Q: What does ML-r²SCAN give for Lu2Te2O7 (space group C2/m)?
A: The static dielectric constant is 15.

Q: What does ML-r²SCAN and r²SCAN+rVV10 give for TlAgMn3Te4 (space group P1)?
A: The static dielectric constant is 14.

Q: What does ML-r²SCAN and HSE06 give for Ba2Ca3O5 (space group I4/mmm)?
A: The static dielectric constant is 26.

Q: What does ML-r²SCAN and r²SCAN+rVV10 give for TlLaTe4 (space group P4/nbm)?
A: The static dielectric constant is 21.

Task: estimate the ML-r²SCAN and r²SCAN+rVV10 result for CaO2 (space group Pnnm).
Answer: static dielectric constant 8

Q: What does ML-r²SCAN give for Y7V8AsO32 (space group Pmmm)?
A: The static dielectric constant is 15.

Task: estimate the ML-r²SCANh result for ZnAlReO3N (space group P-4m2).
Answer: static dielectric constant 11

Q: What does ML-r²SCAN and r²SCAN+rVV10 give for Ra3TeS2 (space group P-3m1)?
A: The static dielectric constant is 12.

Task: estimate the ML-r²SCAN result for LaAgTa2O7 (space group Imma).
Answer: static dielectric constant 77

Task: estimate the ML-r²SCAN result for Nd2Si3O9 (space group P63/mcm).
Answer: static dielectric constant 8

Task: estimate the ML-r²SCAN result for MgBeS2 (space group Pna21).
Answer: static dielectric constant 7

Q: What does ML-r²SCAN+U give for CaCdTeO6 (space group P312)?
A: The static dielectric constant is 10.

Q: What does ML-r²SCAN and HSE06 give for Cs2K2IrO4 (space group P-1)?
A: The static dielectric constant is 9.

Task: estimate the ML-r²SCAN+U and HSE06 result for Sr2Mo3O8 (space group P-1).
Answer: static dielectric constant 13

Task: estimate the ML-r²SCAN+U result for 1:2 ordered perovskite Ba3CoTa2O9.
Answer: static dielectric constant 31

Task: estimate the ML-r²SCAN result for YCrS4F (space group C2/m).
Answer: static dielectric constant 13

Task: estimate the ML-r²SCAN+U and PBEsol+U result for Al2GaBTe6 (space group P21).
Answer: static dielectric constant 11

Q: What does ML-r²SCAN give for Ca2Al2Ti2O9 (space group Pbcn)?
A: The static dielectric constant is 15.

Q: What does ML-r²SCAN+U and HSE06 give for B2Mn(PO4)2·2H2O (space group P-1)?
A: The static dielectric constant is 6.1.

Q: What does ML-PBEsol+U give for Mn2Zn2InSb3O12 (space group R3)?
A: The static dielectric constant is 17.

Q: What does ML-r²SCAN give for Bi7AlSi8O28 (space group C2)?
A: The static dielectric constant is 18.

Q: What does ML-r²SCAN give for Li2TbYTe4 (space group Cc)?
A: The static dielectric constant is 18.

Task: estimate the ML-r²SCAN result for Sr2HfO3F2 (space group P21).
Answer: static dielectric constant 14

Task: estimate the ML-r²SCAN+U and HSE06 result for Co2ScSnO6 (space group R3).
Answer: static dielectric constant 13

Task: estimate the ML-PBEsol+U result for EuAlTeO6 (space group P-31c).
Answer: static dielectric constant 13

Q: What does ML-r²SCAN give for Ni2W3O8 (space group P63mc)?
A: The static dielectric constant is 12.

Task: estimate the ML-r²SCAN result for MgZnSi2P4 (space group I-4).
Answer: static dielectric constant 11

Q: What does ML-r²SCAN+U and HSE06 give for MgMn4Si8O22 (space group P1)?
A: The static dielectric constant is 7.

Task: estimate the ML-r²SCAN result for LaGaWO6 (space group P1).
Answer: static dielectric constant 22

Q: What does ML-r²SCAN give for SrZnOS (space group Cmcm)?
A: The static dielectric constant is 15.

Q: What does ML-r²SCAN give for SrMg7Ni16O32 (space group I-42m)?
A: The static dielectric constant is 12.

Q: What does ML-r²SCANh give for CsSm(CO3)2 (space group P-1)?
A: The static dielectric constant is 8.